Q: What does ML-r²SCAN+rVV10 with HSE06 band edges give for the X2 oxyorthosilicate-structured yttrium orthosilicate (−111)–copper(111) interface?
A: The barrier height ΦBn is 3.05 eV.

Task: estimate the ML-r²SCAN+rVV10 with HSE06 band edges result for the lithiophosphate-structured lithium phosphate (010)–lead(111) interface.
Answer: barrier height ΦBn 4.40 eV